Estimates, from a fitted model

Columns: ML-estimated volume per atom [Å³]; ML-estimated bulk modulus [GPa]; ML-estimated total thermal conductivity [W/(cm K)]
Na2Zn(SiS3)2 | 22.2 28.5 0.0139
TmRuSe3 | 20.6 88 0.0149
Cu2As2C12O7 | 15.84 18.0 0.0420
Zr0.25Hf0.75C0.87 | 13.22 228 0.340
K5GeSb3 (P21/c) | 36.4 17.2 0.0090
CsMnNClO4 | 18.71 19.2 0.0116
PH6AuSi2S2O2 | 15.15 14.0 0.0163
Si2I | 27.8 25.7 0.060
K3Mn2Cl7 | 26.5 23.3 0.0135
Rb2BiO3 | 20.8 38.2 0.0100
Lu6NiO2 | 19.57 94 0.053
Yb2Zn2O5 | 12.39 141 0.0486
Mn3Ba2O8 | 13.26 113 0.0284
Hf3Nb2Al6 | 17.58 131 0.201
Er0.45La0.55Cr0.8Fe0.2O3 | 11.51 183 0.0294
PrRh4Mn | 16.63 160 0.126